Source of all values: a machine-learned model estimating the named method's output, not calculations or measurements. Some random noise has been added.

We report the ML-estimated r2SCAN+rVV10 relaxed work of separation (cost per unit area of detaching the film, with the impurity on the more favourable face) for an overlayer of TiN(001) on NaCl(001) (rock salt structure) with F impurities at 5.2e14 cm⁻² at the buried interface (remark: this method failed a lab check: a work of adhesion's change between two substrates) as about 0.5 J/m².
What does ML-estimated HSE06 give for the pairing energy (isolated neutral defects minus neutral pair, positive if bound) of a defect pair in fluorite CaF2 with an interstitial H atom next to Bi at a site normally held by F? 4.3 eV.
Checked the ML-estimated HSE06 total neutral-cluster binding energy for a vacancy decorated with two In and two Se on adjacent substitutional sites in silicon and got 8.1 eV.
We report the ML-estimated r2SCAN bulk-to-interface segregation energy for interstitial vanadium at the interface of Si(001) with an overlayer of NbCo2Ga (relaxed from COD 1524143) (remark: an idealized interface) as about -1.6 eV.
System: a single W atom replacing Si with Ca occupying one Ge site as its nearest neighbour in SiGe; functional: ML-estimated HSE06; complex binding energy (sum of the two neutral formation energies minus that of the neutral pair): about 2.2 eV.
The table lists the ML-estimated r2SCAN interface segregation energy (referenced to the dopant inside the semiconductor, negative if the best interface site attracts it) for Hf at an interstitial site at the boundary between Si(001) and a film of amorphous Al2Hf2O7 (remark: an idealized interface; a learned potential made the glass) as about -1.7 eV.
Within the ML-estimated HSE06 approximation, the pair binding energy (neutral charge states, negative if unbound) for Al on the Ge sublattice and an interstitial Co atom side by side in germanium takes the value 1.13 eV.
This section concerns the Pd(111)/spinel-type MgAl2O4(001) boundary decorated with N at an areal density of 8.4 nm^-2 (remark: not checked against measurements), whose relaxed work of separation in ML-estimated r2SCAN is 0.0 J/m2.
The ML-estimated r2SCAN+rVV10 functional places the interfacial work of separation (both surfaces relaxed, impurity retained by the one that binds it more strongly) for the Sn(100)/TaN(110) (rock salt structure) junction incorporating Cl at 1/2 monolayer coverage (remark: this method has passed no lab check, and failed one on pairs that react) at 0.30 J/m2.
Modelling Cu(001) in contact with Al2O3(11-20) (corundum structure) across an interface containing 9.8 S atoms per square nanometre (remark: not checked against measurements) with ML-estimated r2SCAN, one finds that the work of separation is 0.3 J/m2.
Going by ML-estimated r2SCAN, the minimum segregation energy (interface minus semiconductor interior, at the most favourable site) for the VRh3/Si(111) heterointerface hosting substitutional In on the Si site (remark: an idealized interface) should be -1.4 eV.
The predicted total binding energy (energy released on assembling the neutral cluster from isolated neutral defects) for a single Ga3CV defect in germanium, using ML-estimated HSE06, is 1.7 eV.
According to ML-estimated r2SCAN, the segregation energy (negative when the best interface site is more stable than a site inside the semiconductor) for the Y3Ge5/Si(111) heterointerface hosting substitutional Se (remark: an idealized interface) equals -1.06 eV.
Estimated dopant segregation energy (best interface site relative to the semiconductor interior, negative if the interface is preferred) for TaNi2 on Si(111) with Te at a site normally held by Si at the interface (remark: an idealized interface) (ML-estimated r2SCAN): -1.68 eV.
For the film-substrate work of separation (including relaxation, with the impurity remaining on the surface where it is more stable) of the Au(001)-on-Pd2Si(0001) (Fe2P structure) interface carrying F impurities at 2.8e14 cm⁻² (remark: not checked against measurements), ML-estimated r2SCAN yields 1.4 J/m².
[ML-estimated HSE06] The neutral-interstitial binding energy for the vacancy-centred Bi3V cluster in germanium after capturing one Au atom in an interstitial position is 1.97 eV.
